Estimates for ideal, clean interfaces

Calculations on P-3m1 Sb2Te(0001) on Pm-3m Ba3SnO(100) with ML-r2SCAN+rVV10 yield an interfacial work of separation of 1.2 J/m².

Calculations on the IrAs$_{3}$(110)/BaZrO$_{3}$(110) interface with ML-r2SCAN+rVV10 yield an interfacial work of separation of 1.1 J/m².

Calculations on TiO$_{2}$(100) (rutile type) covered by Pt$_{3}$Sn(111) with ML-r2SCAN+rVV10 (remark: this method failed a lab check: a work of adhesion's change between two substrates) yield an interfacial work of separation of 0.6 J/m².

With ML-r2SCAN+rVV10, we obtain for the WC(11$\bar{2}$0)/InGaZnO$_{4}$(11$\bar{2}$0) interface (remark: this method failed a lab check: work of separation) an interfacial work of separation of 2.5 J/m².

Calculations on the Zr$_{5}$Te$_{6}$(10$\bar{1}$0)/YPO$_{4}$(100) interface with ML-r2SCAN+rVV10 (remark: this method failed a lab check: work of separation) yield an interfacial work of separation of 0.5 J/m².

Calculations on the W$_{2}$C(010)/NiSb(10$\bar{1}$0) interface with ML-r2SCAN+rVV10 yield an interfacial work of separation of 2.5 J/m².

Calculations on P63mc MgTe(10-10) on P63/mmc MoSe2(0001) with ML-r2SCAN+rVV10 yield an interfacial work of separation of 0.2 J/m².

With ML-r2SCAN+rVV10, we obtain for P63/mmc Re(10-10) on Pnma Ir3Si4(100) an interfacial work of separation of 4.1 J/m².

Calculations on Pm-3m PrHg(110) on F-43m BN(110) with ML-r2SCAN+rVV10 (remark: this method failed a lab check: work of separation) yield an interfacial work of separation of 1.1 J/m².

With ML-r2SCAN+rVV10, we obtain for the ScCl$_{3}$(0001)/ZnO(0001)A interface an interfacial work of separation of 1.1 J/m².

With ML-r2SCAN+rVV10, we obtain for Fm-3m Al(111) on P-3m1 HfTe2(0001) an interfacial work of separation of 0.4 J/m².

Calculations on the hexagonal NbN(10$\bar{1}$0)/Ca(111) interface with ML-r2SCAN+rVV10 yield an interfacial work of separation of 2.4 J/m².

With ML-r2SCAN+rVV10, we obtain for the Hf$_{2}$Te(001)/CaHBr(001) interface (remark: this method failed a lab check: work of separation) an interfacial work of separation of 0.4 J/m².

Calculations on Fm-3m Rh(111) on Fd-3m HfMo2(111) with ML-r2SCAN+rVV10 yield an interfacial work of separation of 6 J/m².

Calculations on the Yb(110)/SrO(100) interface with ML-r2SCAN+rVV10 (remark: this method failed a lab check: work of separation) yield an interfacial work of separation of 0.9 J/m².

Calculations on the HgF$_{2}$(111)/BaI$_{2}$(001) interface with ML-r2SCAN+rVV10 yield an interfacial work of separation of 0.8 J/m².

With ML-r2SCAN+rVV10, we obtain for the Pd$_{3}$S(001)/ZrS$_{3}$(001) interface (remark: this method failed a lab check: work of separation) an interfacial work of separation of 1.5 J/m².

With ML-r2SCAN+rVV10, we obtain for the MnPt(110)/Ni$_{3}$S$_{2}$(10$\bar{1}$1) interface an interfacial work of separation of 2.2 J/m².

With ML-r2SCAN+rVV10, we obtain for the Pt$_{2}$Ge$_{3}$(100)/MnBi(10$\bar{1}$0) interface an interfacial work of separation of 1.9 J/m².

Calculations on the AuSn(0001)/SrZnO$_{2}$(001) interface with ML-r2SCAN+rVV10 (remark: this method failed a lab check: work of separation) yield an interfacial work of separation of 1.1 J/m².

Calculations on P21/m TaS3(10-2) on Fm-3m LaBi(100) with ML-r2SCAN+rVV10 yield an interfacial work of separation of 0.7 J/m².

Calculations on I4/mmm Bi2O2Se(101) on P21/m PbTi3O7(001) with ML-r2SCAN+rVV10 yield an interfacial work of separation of 1.2 J/m².

Calculations on P-62m CaP(10-10) on Amm2 KNbO3(010) with ML-r2SCAN+rVV10 yield an interfacial work of separation of 1.3 J/m².

With ML-r2SCAN+rVV10, we obtain for the Ti$_{6}$O(0001)/TaRu(110) interface an interfacial work of separation of 4.9 J/m².

With ML-r2SCAN+rVV10, we obtain for Imm2 Cu2SnTe3(101) on P63/mmc Dy(0001) an interfacial work of separation of 2.1 J/m².

Calculations on P-3m1 AgScSe2(10-10) on P42/m La2Pd2O5(100) with ML-r2SCAN+rVV10 yield an interfacial work of separation of 1.4 J/m².

Calculations on the Ru(10$\bar{1}$1)/Mg(10$\bar{1}$0) interface with ML-r2SCAN+rVV10 yield an interfacial work of separation of 3.1 J/m².

With ML-r2SCAN+rVV10, we obtain for the Bi(0001)/TiNb$_{3}$O$_{6}$(10$\bar{1}$1) interface (remark: this method failed a lab check: work of separation) an interfacial work of separation of 0.5 J/m².

With ML-r2SCAN+rVV10, we obtain for the Sb$_{2}$Te(0001)/Cs(111) interface an interfacial work of separation of 0.7 J/m².

With ML-r2SCAN+rVV10, we obtain for the WO$_{3}$(001)/AgScSe$_{2}$(10$\bar{1}$2) interface an interfacial work of separation of 0.4 J/m².

With ML-r2SCAN+rVV10, we obtain for the Mo$_{3}$Al$_{2}$C(100)/hexagonal CdS(11$\bar{2}$0) interface (remark: this method failed a lab check: work of separation) an interfacial work of separation of 1.7 J/m².

With ML-r2SCAN+rVV10, we obtain for N-terminated TaN(11$\bar{2}$1) (ε-TaN type) covered by Ga(010) (remark: this method has passed no lab check, and failed one on pairs that react) an interfacial work of separation of 2 J/m².